# Learned estimates of DFT results for known or invented materials

Mo5TiN2 (space group Pmmm) / ML-r²SCAN / Fermi-level density of states 0.521 per eV per atom
PoSiTe3 (space group R-3) / ML-r2SCAN and r2SCAN+rVV10 / refractive index n 3.90